{"compound": "Na4SeO5", "space_group": "P1", "system": "Br on Se's site", "method": "ML-r2SCAN with HSE06 band edges", "remark": "further charges may be stable", "donor level (+/0) above E_v [eV]": 1.77}
{"compound": "orthorhombic Ag1 Mg1 Ni1", "space_group": "Imma", "system": "neutral vacant magnesium site (Va(Mg)), Mg-rich", "method": "ML-r2SCAN meta-GGA", "defect formation enthalpy ΔH_f [eV]": 1.90}